Task: estimate the ML-r²SCAN result for a neutral V(O) center in TaGa2P2O10 [C2/c] (O-rich).
Answer: E_form 3.83 eV

Task: estimate the ML-r²SCAN result for a neutral V(As) center in SrAlAs [P4/nmm] (As-rich).
Answer: E_form 2.93 eV

Task: estimate the ML-r²SCAN result for a neutral V(La) center in La3Rh4Si4 [Immm] (La-rich).
Answer: E_form 4.14 eV

Task: estimate the ML-r²SCAN result for a neutral Rh vacancy in Ba3RhBi [Pnnm] (Rh-rich).
Answer: E_form 0.39 eV

Task: estimate the ML-r2SCAN+rVV10 result for a neutral V(Cu) center in IrCu2 [P-3m1] (Cu-rich).
Answer: E_form 1.29 eV

Q: What does ML-r²SCAN give for a neutral Ru vacancy in ZrRu3C [Pm-3m] (Ru-rich)?
A: The E_form is 1.66 eV.

Q: What does ML-r²SCAN give for a neutral V(O) center in Fe2O2(CN2) [P-3m1] (O-rich)?
A: The E_form is 3.76 eV.

Q: What does ML-r²SCAN give for a neutral Ce vacancy in CeYPaO6 [Cmmm] (Ce-rich)?
A: The E_form is 15.21 eV.

Q: What does ML-r²SCAN give for a neutral V(N) center in Sr2YNpWN6 [Cmc21] (N-rich)?
A: The E_form is 2.57 eV.

Task: estimate the ML-r²SCAN result for a neutral V(O) center in CdSc4Hf(AsO4)6 [Cm] (O-rich).
Answer: E_form 1.96 eV

Task: estimate the ML-r²SCAN result for a neutral O vacancy in YInO4 [P2/c] (O-rich).
Answer: E_form 0.78 eV

Task: estimate the ML-r²SCAN result for a neutral V(H) center in LiNpH2 [I41/amd] (H-rich).
Answer: E_form 1.56 eV

Task: estimate the ML-r²SCAN result for a neutral V(Cu) center in CuNiHg2Se4 [I-42m] (Cu-rich).
Answer: E_form 1.23 eV

Task: estimate the ML-r²SCAN result for a neutral V(O) center in Ca16Y7ScRu8O48 [Cm] (O-rich).
Answer: E_form 3.16 eV

Task: estimate the ML-r²SCAN result for a neutral V(O) center in NaTi2(AsO4)3 [R-3] (O-rich).
Answer: E_form 2.29 eV

Q: What does ML-r²SCAN give for a neutral V(N) center in Mg3Al10N12 [R3] (N-rich)?
A: The E_form is 5.24 eV.

Q: What does ML-r2SCAN+U give for a neutral Mo vacancy in Mo7(GeO4)6 [P-1] (Mo-rich)?
A: The E_form is 3.14 eV.

Q: What does ML-r²SCAN give for a neutral Pd vacancy in LaPdGe3 [I4mm] (Pd-rich)?
A: The E_form is 1.96 eV.

Task: estimate the ML-r2SCANh result for a neutral V(Te) center in CdSnTe2 [I-42d] (Te-rich).
Answer: E_form 2.21 eV

Task: estimate the ML-r²SCAN result for a neutral Pt vacancy in Sr2Pt4Zn3Ga [P-4m2] (Pt-rich).
Answer: E_form 1.46 eV

Task: estimate the ML-r2SCAN+U result for a neutral V(O) center in ZnFe3O7 [Pmmn] (O-rich).
Answer: E_form 0.48 eV

Q: What does ML-r²SCAN give for a neutral Cu vacancy in SrCuAs [P63/mmc] (Cu-rich)?
A: The E_form is -0.07 eV.

Q: What does ML-r²SCAN give for a neutral V(As) center in ordered In0.6Ga0.4As [R3m] (As-rich)?
A: The E_form is 2.08 eV.

Q: What does ML-r²SCAN give for a neutral V(S) center in Mg7ZnGa4Ag4Po2S14 [P1] (S-rich)?
A: The E_form is 2.92 eV.